Surrogate-model predictions

compound & space group & system & theory & remark & result \\
\hline
IGZO & P2/m & Ag$_\text{In}$–Hf$_\text{In}$ complex, atomically ordered alloy & surrogate DFT-HSE06 & shallow levels aren't counted & charge-state transition level (+/0) under the CBM 2.56 eV \\
wurtzite aluminum nitride & P6$_3$mc & As$_\text{N}$–Cr$_\text{i}$ complex & ML-DFT-HSE06 & - & E$_{bind}$ (energy cost of separating the pair) for As$_\text{N}^{+}$ + Cr$_\text{i}^{2+}$ ⇌ (As$_\text{N}$–Cr$_\text{i}$)$^{3+}$ 0.14 eV \\